ML-r2SCAN gives Lu₅Ta₂Ni₈ (No. 71) an E_coh of 5.34 eV/atom.

ML-r2SCAN predicts that Co₃RuRh₂ (No. 123) has an E_coh of 5.13 eV/atom.

ML-r2SCAN gives Sr3Zn2Cr4 (R3) an E_coh of 2.45 eV/atom.

ML-r2SCAN predicts that Mn4N3 (P21) has an E_coh of 4.36 eV/atom.

ML-r2SCAN predicts that BaCu₇Zn₅ (No. 29) has an E_coh of 2.88 eV/atom.

ML-r2SCAN predicts that Sc2Ni3Pt2 (C2/m) has an E_coh of 5.50 eV/atom.

ML-r2SCAN predicts that Co₁₅ZnSn₈ (No. 119) has an E_coh of 3.94 eV/atom.

ML-r2SCAN gives Zr6Pb4C3 (R-3m) an E_coh of 5.93 eV/atom.

ML-r2SCAN predicts that Ce4Rh12Si (Im-3m) has an E_coh of 5.76 eV/atom.

ML-r2SCAN gives VHg₂ (No. 194) an E_coh of 1.79 eV/atom.

ML-r2SCAN+rVV10 gives CsRbSiTe₃ (No. 14) an E_coh of 3.13 eV/atom.

ML-r2SCAN+rVV10 gives SiAs₂Se₆ (No. 76) an E_coh of 3.17 eV/atom.